Hint: Gd3.6Sc0.4S6 has an ML-estimated band gap energy of 2.26 eV.
Cu3NbS3.3Se0.7 is associated with an ML-estimated thermal conductivity κ of 3.69 W m⁻¹ K⁻¹.
Pt2DyO2 (I4/mmm, #139) has an ML-estimated cell parameter c of 9.26 Å at room temperature.
Assume the ML-estimated lattice constant a of Pr2O2Ba2OS2 (I4/mmm) is 6.6 Å.
IIRC the ML-estimated bulk modulus of Ti0.45Ni1.55 is around 207 GPa.
# room-temperature ML-estimated formation enthalpy for Pr2Ti2O7 (praseodymium titanate)
value = '-3.6 eV per atom'
Pd0.96Pt0.02Bi1.02Ag0.03Se0.94S0.0194O0.0006 sample notes — ML-estimated indentation hardness should be 2.7 GPa.
// MnI: ML-estimated electronic permittivity is 5.6
In the case of Si2Ag5.52Rb0.48O7, the room-temperature ML-estimated atomic volume is 14.38 Å³.
Students should remember that Ni4ErCaB4 has an ML-estimated elastic stiffness constant C33 of 231 gigapascals.
entry: GaYbBa3Se6 | ML-estimated point of fusion | 1523 kelvins
In contrast, Zn2Fe11 has an ML-estimated microhardness of 3.48 GPa.
The room-temperature ML-estimated band gap of Sb1.97Ni0.03S3 is 1.59 electron volts.
Recall: the ML-estimated bandgap of HgRb2Br4 is 3.55 eV.
So the ML-estimated static dielectric constant of Y0.5Bi1.5Te2O7 is 20.
A: SnAs2H5I3O has an ML-estimated photoemission threshold of 5.72 electron volts.